ML estimates for possibly hypothetical materials (not calculations).

amorphous Nb64Y27Ni9 oxide / ML-r2SCAN+rVV10 (remark: a learned potential made the glass) / ΔE_form -3.08 eV/atom
CdZn2O3 (P3m1, No. 156) / ML-DFT (r2SCAN) / shear modulus 28.3 GPa